## non-crystalline hafnium zirconium aluminum silicon oxynitride (Hf₀.₃₂Zr₀.₂₅Al₀.₂₅Si₀.₁₈O₁.₁₄₁N₀.₄₈₉)
ML-r2SCAN with HSE06's shift results
remark: a learned potential made the glass; this method failed a lab check
estimated Tauc gap: 3.8 eV

## non-crystalline Zn₀.₄₅W₀.₂₇Sr₀.₂₃Sn₀.₀₅O₁.₅₉
ML-r2SCAN with HSE06's shift results
remark: a learned potential made the glass; this method failed a lab check
estimated Tauc gap: 4.1 eV